trigonal Ge2Sb2Te5(0001) deposited on cubic ZnTe(110) by ML-r²SCAN+rVV10 with HSE06 band edges → valence offset (film less substrate) 0.6 eV
Y2CuAgPt4 (C2/m) by ML-r²SCAN → plasma frequency 4.0 eV